Please note that all values here are machine-learned estimates of the indicated method's results, not actual calculations or measurements. Some random noise has been added.

The relaxed work of separation (impurity left on the energetically preferred surface) for CuAu(101) in contact with 4H-type SiC(10-10) across an interface containing N at 12.9 atoms per nm² (remark: this method failed its lab check), according to ML-r2SCAN+rVV10, is about 0.66 J/m2.
System: FeSi-type RhSi(001) covered first with 2.7e14 C atoms per square centimetre and then with Cd(0001) (remark: not checked against measurements); functional: ML-r2SCAN; relaxed separation energy per unit area: 1.3 J/m2.
Using ML-r2SCAN+rVV10, we find that the relaxed separation work (lower of the values for leaving the impurity on the film or on the substrate) for Ir(001) on zircon-type ZrSiO4(100) with 4.2 atoms/nm² of F trapped beneath the film (remark: this method failed a lab check: a work of adhesion's change between two substrates) is 1.37 J/m².
The table lists the ML-r2SCAN relaxed separation energy per unit area for Al(001) on Ti-ended TiB2(0001) (aluminium diboride structure) with 1 ML of Mg trapped beneath the film (remark: not checked against measurements) as 1.9 J/m2.
The ML-r2SCAN+rVV10 data give the relaxed interfacial work of separation for ζ-Fe2N-type V2C(111) coated with Sr(111), with 2.2 S atoms per square nanometre at the boundary (remark: this method has passed no lab check, and failed one on pairs that react) as 2.0 J/m².
Note that the ML-r2SCAN+rVV10 separation energy per unit area (after relaxation, impurity kept on the side that minimizes the energy) for anti-CdI2-type Nb2C(0001) covered first with 0.58 ML of N and then with W(110) (remark: this method has passed no lab check, and failed one on pairs that react) is about 4.2 J/m2.
Going by ML-r2SCAN+rVV10, the relaxed work of separation (cost per unit area of detaching the film, with the impurity on the more favourable face) for the interface between Au(111) and SrF2(111) (fluorite structure) containing H impurities at 6.0e14 cm⁻² (remark: this method failed a lab check: a work of adhesion's change between two substrates) should be 0.4 J/m2.
The relaxed adhesion energy (work per area to split the interface, minimized over which surface keeps the impurity) for Rh(111) in contact with β-YF3-type YF3(010) across an interface containing 0.70 ML of Mn (remark: this method failed a lab check: a work of adhesion's change between two substrates), according to ML-r2SCAN+rVV10, is 0.90 J/m2.
